Machine-learning estimates, not calculations

| Formula | Functional | Work of separation per unit area [J/m²] |
|---|---|---|
| cubic Ir(110) on top of trigonal ZrTe2(0001) | ML-predicted r2SCAN+rVV10 | 1.86 |